# Estimates from a network trained on simulations for known or invented materials (not first-principles results)

Within ML-r2SCAN, a-Si70N30 (2.395 g/cm3) (remark: a learned potential made the glass) is found to have a static dielectric constant ε0 of 13.
Within ML-r2SCAN, amorphous Ge16As20Te64 (remark: a learned potential made the glass) is found to have a static dielectric constant ε0 of 24.
Within ML-r2SCAN, amorphous 29.9Ga2O3–45.5SnO2–24.7ZnO (mol%) (remark: a learned potential made the glass) is found to have a static dielectric constant ε0 of 13.
amorphous 64.2SiO2–23.5Na2O–6.2TiO2–6.2MgO (mol%) was studied in ML-r2SCAN (remark: a learned potential made the glass), where its static dielectric constant ε0 equals 6.2.
Within ML-r2SCAN, a-N49Si31H15O5 (2.627 g/cm3) (remark: a learned potential made the glass) is found to have a static dielectric constant ε0 of 6.7.
a-Ge17As10Se73 was studied in ML-r2SCAN (remark: a learned potential made the glass), where its static dielectric constant ε0 equals 8.
Within ML-r2SCAN, amorphous Na27As29Ta44 (remark: a learned potential made the glass) is found to have a static dielectric constant ε0 of 16.
Within ML-r2SCAN, amorphous Si58Zn27Sn9Y6 oxide (remark: a learned potential made the glass) is found to have a static dielectric constant ε0 of 7.3.